Estimated by a model fitted to DFT

surrogate r²SCAN+rVV10 predicts that cubic HfRu(110)/cubic GaAs(110) (remark: this method failed a lab check: work of separation) has an ideal work of separation of 2.61 J m⁻². surrogate r²SCAN+rVV10 predicts that cubic HoTl(110)/rhombohedral LaAlO3(11-20) (remark: this method failed a lab check: work of separation) has an ideal work of separation of 2.05 J m⁻². surrogate r²SCAN+rVV10 gives tetragonal PrOBr(001)/hexagonal CaIn2P2(0001) an ideal work of separation of 0.46 J m⁻². surrogate r²SCAN+rVV10 gives trigonal TiTe2(0001)/hexagonal ZnO(0001)B (remark: this method failed a lab check: work of separation) an ideal work of separation of 0.61 J m⁻². surrogate r²SCAN+rVV10 predicts that hexagonal ZnS(0001)A/hexagonal Li3As(0001) has an ideal work of separation of 0.55 J m⁻². surrogate r²SCAN+rVV10 gives cubic TiRu(111)/hexagonal ZnO(10-10) (remark: this method failed a lab check: work of separation) an ideal work of separation of 2.79 J m⁻². surrogate r²SCAN+rVV10 predicts that hexagonal Nb4AlC3(0001)/cubic InSb(110) (remark: this method failed a lab check: work of separation) has an ideal work of separation of 2.33 J m⁻². surrogate r²SCAN+rVV10 predicts that Pm-3m NiAl(110) on Pm-3m LaSn3(100) has an ideal work of separation of 1.93 J m⁻². surrogate r²SCAN+rVV10 gives tetragonal VNi3(112)/tetragonal MgH2(100) (remark: this method failed a lab check: work of separation) an ideal work of separation of 2.58 J m⁻². surrogate r²SCAN+rVV10 gives rhombohedral LiPb(11-20)/rock-salt NaH(100) (remark: this method failed a lab check: work of separation) an ideal work of separation of 0.44 J m⁻². surrogate r²SCAN+rVV10 predicts that orthorhombic PdGe(101)/hexagonal Ru2B3(10-12) has an ideal work of separation of 3.06 J m⁻². surrogate r²SCAN+rVV10 gives P63/mmc Os(0001) on R-3m Sb2Te2Se(0001) (remark: this method failed a lab check: work of separation) an ideal work of separation of 1.52 J m⁻².